Properties predicted by machine learning (not simulated directly).

1. VPd3/AlN (10-10): ML-r2SCAN with HSE06 band edges (remark: this method failed a lab check) n-type barrier height 2.9 eV
2. YIr on GaSb(001): ML-r2SCAN with HSE06 band edges (remark: this method failed a lab check) n-type barrier height 0.1 eV
3. CuAl/ZnO (0001): ML-r2SCAN with HSE06 band edges (remark: this method failed a lab check) n-type barrier height -0.8 eV
4. Y2In on Si(001), with segregated Sb: ML-r2SCAN with HSE06 band edges (remark: this method failed a lab check) n-type barrier height 0.1 eV
5. La3Se4 on InAs(110): ML-r2SCAN with HSE06 band edges (remark: this method failed a lab check) n-type barrier height -0.5 eV
6. Cr3Ga on AlP(110): ML-r2SCAN with HSE06 band edges (remark: this method failed a lab check) n-type barrier height 0.6 eV
7. Nb3Te/3C-SiC (001): ML-r2SCAN with HSE06 band edges (remark: this method failed a lab check) n-type barrier height 0.4 eV
8. Nb2Se3/Si (001), with segregated O: ML-r2SCAN with HSE06 band edges (remark: this method failed a lab check) n-type barrier height 0.5 eV
9. LaRh3/diamond (111): ML-r2SCAN with HSE06 band edges (remark: this method failed a lab check) n-type barrier height 4.0 eV
10. YIn/InP (001): ML-r2SCAN with HSE06 band edges (remark: this method failed a lab check) n-type barrier height 0.0 eV
11. TaPt2/BeTe (001): ML-r2SCAN with HSE06 band edges (remark: this method failed a lab check) n-type barrier height 2.1 eV
12. NbNi3 on Ga2AsSb(001): ML-r2SCAN with HSE06 band edges (remark: this method failed a lab check) n-type barrier height 0.1 eV
13. ScAu/CdZnTe2 (110): ML-r2SCAN with HSE06 band edges (remark: this method failed a lab check) n-type barrier height 0.4 eV
14. V3Ir/InP (001): ML-r2SCAN with HSE06 band edges (remark: this method failed a lab check) n-type barrier height 0.4 eV
15. TiIr/GaN (000-1): ML-r2SCAN with HSE06 band edges (remark: this method failed a lab check) n-type barrier height 0.7 eV
16. NbNi3/c-BN (110): ML-r2SCAN with HSE06 band edges (remark: this method failed a lab check) n-type barrier height 3.0 eV
17. TiH2/6H-SiC (0001): ML-r2SCAN with HSE06 band edges (remark: this method failed a lab check) n-type barrier height 0.4 eV
18. LaCu2/Si (111), with segregated Se: ML-r2SCAN with HSE06 band edges (remark: this method failed a lab check) n-type barrier height 0.4 eV
19. FeGe/AlAs (001): ML-r2SCAN with HSE06 band edges (remark: this method failed a lab check) n-type barrier height 0.8 eV
20. AuIn2 on GaAs(110): ML-r2SCAN with HSE06 band edges (remark: this method failed a lab check) n-type barrier height 0.8 eV
21. TiIr on Si(001), with segregated In: ML-r2SCAN with HSE06 band edges (remark: this method failed a lab check) n-type barrier height 0.4 eV
22. NbH2/Si (001): ML-r2SCAN with HSE06 band edges (remark: this method failed a lab check) n-type barrier height 0.4 eV
23. PdCoO2/3C-SiC (110): ML-r2SCAN with HSE06 band edges (remark: this method failed a lab check) n-type barrier height 0.4 eV
24. Y3Si5/β-Ga2O3 (100): ML-r2SCAN with HSE06 band edges (remark: this method failed a lab check) n-type barrier height 0.1 eV